{"compound": "CoMg3", "space_group": "P42/mnm", "method": "ML-r²SCAN", "electrical resistivity at 300 K [μΩ cm]": 28.9}
{"compound": "Ge/Si1−xGex (x = 0.9375) heterostructure, pseudomorphic on Si(001)", "method": "ML-HSE06 + spin-orbit coupling", "remark": "this method failed a lab check", "barrier height for electrons going from Ge to Si0.0625Ge0.9375 [eV]": -0.03}
{"compound": "amorphous Ge19Sb12Ga40Te29", "method": "ML-r²SCAN", "remark": "a learned potential made the glass", "static dielectric constant": 21.3}
{"compound": "AgInSiS4", "space_group": "I-4, no. 82", "method": "ML-r2SCAN+rVV10", "E_form [eV atom⁻¹]": -0.63}
{"compound": "CaCoAs2", "space_group": "P4/nmm, no. 129", "method": "ML-r²SCAN", "bare plasma frequency ωpl [eV]": 4.82}
{"compound": "Na3TiPb4(001)", "space_group": "I4/mmm, no. 139", "method": "ML-r²SCAN", "γ_surf [J/m²]": 0.37}
{"compound": "Ho5Pt2Te2", "space_group": "Cmcm, no. 63", "method": "ML-r²SCAN", "remark": "4f levels left out", "predicted Eg [eV]": 0.00}
{"compound": "melt-quenched amorphous Si–Mg–La–O–N (19.7 at.% Si, 19.7 at.% Mg, 1.6 at.% La, 54.3 at.% O and 4.7 at.% N)", "method": "ML-HSE", "remark": "a learned potential made the glass", "predicted band gap including tail states [eV]": 4.73}
{"compound": "K3La3SnS8", "space_group": "R-3m, no. 166", "method": "ML-r2SCAN+rVV10", "E_form [eV atom⁻¹]": -1.83}
{"compound": "ZrW4(20-1)", "space_group": "C2/m, no. 12", "method": "ML-r²SCAN", "γ_surf [J/m²]": 3.20}
{"compound": "TmPtSb", "space_group": "F-43m", "system": "Te on Sb's site, in the growth that favours it most", "method": "ML-r2SCAN with HSE06 band edges", "remark": "further charges may be stable", "midgap formation energy [eV]": 0.78}
{"compound": "Be6Si3Sn2GeN12", "space_group": "P2/c, no. 13", "method": "ML-r²SCAN", "static dielectric constant κ": 10.4}
{"compound": "SnO", "space_group": "Pnma, no. 62", "method": "ML-r2SCAN and r2SCAN+rVV10", "static dielectric constant κ": 15.4}
{"compound": "ErAlV2O8", "space_group": "P-3m1", "method": "ML-r²SCAN", "remark": "4f levels left out", "predicted Eg [eV]": 3.47}
{"compound": "Li2CeSe3", "space_group": "C2/m", "system": "(001) surface, from the bulk band edges", "method": "ML-HSE", "VBM depth below vacuum [eV]": 5.41}
{"compound": "C16H7CuN9", "space_group": "P-1", "method": "ML-r2SCAN+rVV10", "predicted Eg [eV]": 1.49}
{"compound": "a-CoZrSi (atomic ratio Co:Zr:Si = 62:11:27)", "method": "ML-r²SCAN", "remark": "a learned potential made the glass; the modulus is about 15% above a fully relaxed glass's", "E [GPa]": 171}
{"compound": "MnWO3", "space_group": "P-3m1", "method": "ML-r2SCAN+U", "G-modulus [GPa]": 60}
{"compound": "V3Rh on 4H-SiC(0001)", "method": "ML-r2SCAN with HSE06 band edges", "remark": "this method failed a lab check", "Schottky barrier to the conduction band [eV]": 1.09}
{"compound": "ScTiN2", "space_group": "R-3m", "method": "ML-r2SCAN+rVV10", "G-modulus [GPa]": 197}
{"compound": "MgAl3Sn2Rh6", "space_group": "P321", "method": "ML-r²SCAN", "predicted Eg [eV]": 0.00}
{"compound": "P-3m1 Sb2Te(0001) on Pnma YAlO3(100)", "method": "ML-r2SCAN+rVV10 with HSE06 band edges", "remark": "this method failed a lab check", "Schottky barrier to the conduction band [eV]": 3.84}
{"compound": "Zr2Si contact on BAs(001)", "method": "ML-r²SCAN", "interface energy [J/m²]": 0.63}
{"compound": "Ta6Al7", "space_group": "C2221, no. 20", "method": "ML-r²SCAN", "E_form [eV atom⁻¹]": -0.29}